TiMnPd (I4/mmm) was studied in ML-DFT-r2SCAN, where its atomization energy per atom equals 4.38 eV per atom. Cs₃TiGe₆As₆Pd₁₂W₂ (R3̄m) was studied in ML-DFT-r2SCAN, where its atomization energy per atom equals 4.13 eV per atom. TiCrAg₄ (P4/nmm) was studied in ML-DFT-r2SCAN, where its atomization energy per atom equals 3.27 eV per atom. Within ML-r2SCAN+rVV10, CaGeTe₃ (C2/m) is found to have an atomization energy per atom of 3.44 eV per atom. Within ML-DFT-r2SCAN, NbCoB (Cmme) is found to have an atomization energy per atom of 6.34 eV per atom. Within ML-DFT-r2SCAN, Y₅Cu (P4/mmm) is found to have an atomization energy per atom of 4.11 eV per atom. Within ML-DFT-r2SCAN, Fe₃Ni₇Si₂ (C2/m) is found to have an atomization energy per atom of 4.90 eV per atom. Within ML-DFT-r2SCAN, CrIn₃₁P₃₂ (Cmm2) is found to have an atomization energy per atom of 3.27 eV per atom. Within ML-r2SCAN+rVV10, ordered Hf₀.₇₅Zr₀.₂₅SeS (P3) is found to have an atomization energy per atom of 5.78 eV per atom. Within ML-DFT-r2SCAN, RhSn₄ (Ccce) is found to have an atomization energy per atom of 3.88 eV per atom. Hf₁₃Ni₃ (Amm2) was studied in ML-DFT-r2SCAN, where its atomization energy per atom equals 6.14 eV per atom. Te₂Pt₅Al₅ (Pmmm) was studied in ML-DFT-r2SCAN, where its atomization energy per atom equals 5.06 eV per atom. Within ML-r2SCAN+rVV10, Li₂PtGe (F4̄3m) is found to have an atomization energy per atom of 4.06 eV per atom. ZnFeP₂S₆ (P2₁) was studied in ML-r2SCAN+rVV10, where its atomization energy per atom equals 3.66 eV per atom. Ti₆NiPd (I4/mmm) was studied in ML-DFT-r2SCAN, where its atomization energy per atom equals 4.84 eV per atom. Within ML-DFT-r2SCAN, CuGa₄In₅ (P4/mmm) is found to have an atomization energy per atom of 2.61 eV per atom.